Machine-learning estimates for possibly hypothetical materials (not calculations):

We ran ML-DFT (r2SCAN) on YCo2AlC (space group Cmcm) and found that its plasma frequency is 2.95 eV. When MoCrIn5 (space group P4/mmm) is calculated with ML-DFT (r2SCAN), the plasma frequency is 3.69 eV.